Formula & Space group & System & Functional & Remark & Result \\
\hline
MgBaTe & Pnma & - & ML-r²SCAN+rVV10 & - & bulk modulus 29.4 GPa \\
Ti3ZrO6 & R-3 & - & ML-r2SCAN meta-GGA & - & bulk modulus 185 GPa \\
AgAlO₂ & P6₃/mmc & C atom occupying an O lattice site & ML-HSE06 hybrid DFT & further charges may be stable & transition level above valence band (0/-1) 2.24 eV \\
BaO-doped ZrO₂ glass (10 mol% BaO) & - & - & ML-r²SCAN+rVV10 & a learned potential made the glass & Young's modulus 121 GPa \\
monolayer PtSe2 on Fe(110) & - & - & ML-r²SCAN+rVV10 & - & unrelaxed work of separation 1.81 J/m² \\
Ir(111) on YF3(001) (β-YF3 structure) & - & - & ML-r²SCAN+rVV10 with HSE06 band edges & - & electron barrier 5.06 eV \\
Rb₂NaYH₆(111) & Fm3̄m & - & ML-r2SCAN meta-GGA & - & ionization potential 4.19 eV \\
TlV on top of a-ZrO₂ & - & - & ML-r2SCAN meta-GGA & a learned potential made the glass; this method failed a lab check & effective work function 4.01 eV \\
R-3c Ba3W2O9(11-20) on P42/mnm SnO2(110) & - & - & ML-r²SCAN+rVV10 with HSE06 band edges & - & valence offset (film less substrate) 1.02 eV \\
Hg₀.₃₁₂₅Mg₀.₆₈₇₅Se₀.₇₅Te₀.₂₅/ZnₓMg₁₋ₓTe (x = 0.5625) heterostructure, coherently strained to (001)-oriented GaSb & - & - & ML-HSE06 + spin-orbit coupling & this method failed a lab check & hole barrier from the first layer into the second -0.48 eV \\
Ti₃VIr₂O(211) & Fd3̄m & - & ML-DFT (PBEsol) & - & surface energy 2.63 J/m² \\
La₂Hf₄ZrSc₃S₁₅ & C2/m & - & ML-r2SCAN meta-GGA & - & shear modulus 39.4 GPa \\
tetragonal XeIF₇(112) deposited on monoclinic As₂Se₃(010) & - & - & ML-r²SCAN+rVV10 with HSE06 band edges & - & valence offset (film less substrate) -3.51 eV \\
La₂O₃-TiO₂-ZnO glass (31.6 mol% La₂O₃ and 23.7 mol% ZnO, balance TiO₂) & - & - & ML-r²SCAN+rVV10 & a learned potential made the glass & Young's modulus 92 GPa \\
Fe7Pd3 & C2/m & (20-1) surface & ML-r2SCAN meta-GGA & - & surface energy 2.02 J/m² \\
Mg(0001) on an AlF₃(011̄2) substrate & - & - & ML-r²SCAN+rVV10 & this method failed a lab check & work of separation 0.57 J/m² \\